SnCu4Ti3 (space group R-3m, No. 166), (10-14) face; ML-r2SCAN; E_surf 1.74 J/m2
Sn4PdRh2 (space group R-3m, No. 166), (10-11) face; ML-r2SCAN; E_surf 1.02 J/m2